Surrogate-model predictions

formula  system  method  remark  +3/+1 level relative to the VBM [eV]
cubic In2O3  Cl on O's site next to interstitial C  ML-predicted HSE06  shallow levels aren't counted  2